Rough figures, taken from calculations and perturbed at random.

Approximate r2SCAN+rVV10 with HSE06 band edges hole barrier from the lower sheet into the upper for a BN/PtSeTe heterobilayer (remark: this method failed a lab check: barrier for holes): 1.9 eV.
We report the approximate HSE06 + SOC segregation energy from the bulk for the tin atom replacing silicon at film site 22, with 8 titanium and 2 silicon neighbours, in wide sample 4 of an amorphous Ti$_{0.50}$Si$_{0.50}$ contact to silicon as about 0.7 eV.
Estimated conduction offset (film less substrate) for tetragonal CdSnP$_{2}$(100) on hexagonal InN(11-20) (approximate r2SCAN+rVV10 with HSE06 band edges): 1.13 eV.
The approximate r2SCAN number for the conduction band offset (Ge less Si) of the Ge/Si(001) heterojunction is about 0.21 eV.
Density functional theory with approximate HSE06 puts the transition level below conduction band (+1/0) for the $\mathrm{V_{Si}}$–$\mathrm{V_{N}}$ pair in disilicon dinitride oxide (#36) (remark: v_N–v_Si can rearrange into a lower defect) at 6.2 eV.
Evaluating the hole barrier from the lower sheet into the upper for an InOCl/PdS$_{2}$ heterobilayer (remark: this method failed a lab check: barrier for holes) with approximate r2SCAN+rVV10 with HSE06 band edges gives about 2.4 eV.
The approximate r2SCAN functional places the metastable transition level above valence band (+2/+1) for the $\mathrm{Si_{i}}$–$\mathrm{Sn_{Si}}$ pair in diamond cubic silicon at about 0.65 eV.
Approximate r2SCAN predicts the top of the highest hop in which the guest moves for vacancy-assisted diffusion of substitutional Cd on Zn sites in zinc-blende ZnTe (2- charge state) to be 0.6 eV.
We consider C on S's site next to Nb on W's site in 2H-WS2 (P63/mmc), for which the approximate HSE06 transition level below conduction band (-1/-2) is about 0.38 eV.
In approximate r2SCAN, the segregation energy (from the interior of Ge) associated with S in place of Ge or Si at the interface of Si0.5Ge0.5 on Ge(001) (1.55×10¹⁴ per cm²) (remark: the alloy is an ordered stand-in) is -0.24 eV.
Here the segregation energy at the deepest site for W with Cr in solid solution (500 K) is given by approximate r2SCAN as about -0.63 eV.
For Zn in place of Ga or In at the interface of In0.25Ga0.75N on GaN(0001) (2.85×10¹⁴ per cm²), we find the approximate r2SCAN segregation energy (from the interior of In0.25Ga0.75N) to be about -0.01 eV.
We consider P on C's site next to interstitial C in C (Fd-3m) (remark: P_C–C_i(0) is lower with its parts further apart), for which the approximate HSE06 binding energy (positive if they attract) (between neutral defects) is about 3.77 eV.
Within approximate r2SCAN, the top of the highest hop in which the guest moves for vacancy-assisted diffusion of substitutional Zr on Mo sites in bcc molybdenum comes to about 0.6 eV.
Based on approximate r2SCAN+rVV10 with HSE06 band edges, the valence offset (film less substrate) for orthorhombic Na$_{2}$PtO$_{2}$(010) on cubic perovskite RbCaF$_{3}$(100) is estimated at 4.0 eV.
Turning to interstitial Ge diffusion in rhombohedral lanthanum aluminum oxide (neutral charge state) (remark: r2SCAN's barrier changed by -0.39 eV from the smaller supercell to the larger, so it may not be converged in the cell's size), the approximate r2SCAN migration barrier (in all three dimensions) amounts to about 1.38 eV.
Method: approximate r2SCAN; property: segregation energy per defect; structure: a Σ3(112) grain boundary in Cu with S in hole 1 and O in hole 2 and O for its tight atom; value: -0.8 eV.
For Ga on Sn's site next to N on O's site in α-SnO (P4/nmm), the binding energy (positive if they attract) (Fermi level at the conduction band's bottom) expected from approximate HSE06 is about -0.20 eV.
